At the ML-r²SCAN+rVV10 level, Li13Ge5 (space group P-3m1, trigonal) shows a density of 2.71 g/cm³.
At the ML-r²SCAN level, Os4Sn3 (space group Cmcm, orthorhombic) shows a density of 14.6 g/cm³.
According to ML-r²SCAN, Sc2ZrSbO (space group P4/mmm, tetragonal) has a density of 5.88 g/cm³.
At the ML-r²SCAN level, Sr3Ca3GeIrO10 (space group P-1) shows a density of 5.48 g/cm³.